Estimated by a model fitted to DFT

ML-estimated r2SCAN+rVV10 gives a ThTe(110) (Pm-3m)/TmIn3(100) (Pm-3m) junction an interfacial work of separation of 1.63 J/m^2.
ML-estimated r2SCAN+rVV10 gives Fd-3m LuIr2(111) on Pnma Fe3C(010) an interfacial work of separation of 5.1 J/m^2.
ML-estimated r2SCAN+rVV10 predicts that Pm-3m K3OI(100) on R-3m TlErS2(0001) has an interfacial work of separation of 0.53 J/m^2.
ML-estimated r2SCAN+rVV10 predicts that a Cr5B3(001) (I4/mcm)/Gd3NbO7(010) (Cmcm) junction (remark: this method failed a lab check: work of separation) has an interfacial work of separation of 1.89 J/m^2.
ML-estimated r2SCAN+rVV10 predicts that a Mg2Si(110) (Fm-3m)/TmNiSb(110) (F-43m) junction has an interfacial work of separation of 2.14 J/m^2.
ML-estimated r2SCAN+rVV10 gives a MoC(10-10) (P-6m2)/ZnSe2(100) (Pa-3) junction (remark: this method failed a lab check: work of separation) an interfacial work of separation of 1.44 J/m^2.
ML-estimated r2SCAN+rVV10 predicts that P6/mmm YGa2(0001) on P63/mmc Zr(0001) has an interfacial work of separation of 3.13 J/m^2.
ML-estimated r2SCAN+rVV10 gives a LaGa2(10-12) (P6/mmm)/AlB2(10-12) (P6/mmm) junction an interfacial work of separation of 2.24 J/m^2.